Learned estimates of DFT results for possibly hypothetical materials (not calculations).

Within ML-r2SCAN on a learned potential's paths, interstitial Ra (Ra(i)) diffusion in Ra3CaTa2O9 [P6_3/mmc, hexagonal] (ion charge: 2, path: the easiest) is found to have a migration energy ΔEm of 0.58 eV.
Sr4ON2 [C2/m, monoclinic] was studied in ML-r2SCAN, quasi-harmonic to first order, where its direction-averaged linear expansion coefficient αL(300 K) computed with the r2SCAN functional equals 14.3 ppm/K.
Within ML-r2SCAN meta-GGA, BeS [F-43m, cubic] is found to have a bulk modulus B of 99 GPa.
CaLaTlVF12 [P2_1, monoclinic] was studied in ML-r2SCAN+U (remark: without LO-TO splitting), where its ω_max(Γ) equals 620 1/cm.
a Ta3B4 contact on ZnS(110) was studied in ML-r2SCAN meta-GGA, where its interface energy equals 1.60 J m-2.
Co59Nb11Ni24Mo6 metallic glass was studied in ML-r2SCAN meta-GGA (remark: a learned potential made the glass), where its ΔE_form equals 0.09 eV per atom.
H2SbN [P6_3/mmc, hexagonal] was studied in ML-r2SCAN meta-GGA, where its estimated electronic band gap equals 0.99 eV.
Within ML-r2SCAN+rVV10, the cubic CaF2(111)/monoclinic Al2O3(100) interface (remark: this method failed a lab check) is found to have an interfacial work of separation of 0.70 J m-2.
Ni2RhPt3Zn4 [P-4m2] was studied in ML-r2SCAN meta-GGA, where its plasma frequency ωp equals 4.73 eV.
The (014) surface of Hf4GeSi3 [P21/m] was studied in ML-RPBE, where its Ead of H using RPBE equals -0.15 eV.
a-As62Ge38 was studied in an ML model of a learned potential, where its specific mass equals 4.80 g cm⁻³.
Cd2H16C4S3Br3N2 [Cc, monoclinic] was studied in ML-r2SCAN+rVV10, where its modulus of rigidity equals 6.7 GPa.
monolayer Bi2Se3 on RuAl(110) was studied in ML-r2SCAN+rVV10 with HSE06 band edges (remark: this method failed a lab check), where its electron injection barrier equals -0.51 eV.
the tetragonal Sr2ZnN2(110)/orthorhombic SiSe2(110) interface, lattice match 2 was studied in ML-r2SCAN+rVV10 (remark: this method failed a lab check), where its interfacial work of separation equals 0.35 J m-2.
Within ML-r2SCAN+rVV10, 2L-TeS (remark: this method failed a lab check) is found to have a work of adhesion of 0.330 J m-2.
Ta6Mn9V5Te8Se12 [P2_1/c, monoclinic] was studied in ML-r2SCAN meta-GGA, where its bulk modulus B equals 30.0 GPa.
Fm-3m TaN(100) on Pnma Ca2SiO4(010) was studied in ML-r2SCAN+rVV10 with HSE06 band edges (remark: this method failed a lab check), where its electron injection barrier equals 1.20 eV.
DyTmSbP [C222, orthorhombic] was studied in ML-r2SCAN+rVV10, where its modulus of rigidity equals 53 GPa.
The point defect Nb(Hf) in HfSe2 [P-3m1, trigonal] was studied in ML-HSE06 hybrid DFT (remark: further charges may be stable), where its (+1/0) donor level above the valence band equals 0.45 eV.
Within ML-r2SCAN meta-GGA, the point defect V(La)^{0} in La2AgGa3 [P3m1, trigonal] (La-rich) is found to have a defect formation energy of 3.18 eV.
Within ML-HSE06+SOC, In0.25Ga0.75As0.25Sb0.75/Zn0.3125Cd0.6875S, coherently strained to (001)-oriented ZnSe (remark: this method failed a lab check) is found to have a conduction band step from In0.25Ga0.75As0.25Sb0.75 to Zn0.3125Cd0.6875S of -0.33 eV.
Within ML-r2SCAN meta-GGA, Hf4IrMn [P4/mmm] is found to have a plasma frequency ωp of 3.62 eV.
Within ML-r2SCAN meta-GGA, amorphous 78.6In2O3-14.3SiO2-7.1SnO2 (mol%) (remark: a learned potential made the glass) is found to have a total dielectric constant (electronic + ionic) of 15.2.
Within ML-r2SCAN meta-GGA, the Hf2S3 (112) surface [P-4m2, tetragonal] is found to have an electron work function of 4.00 eV.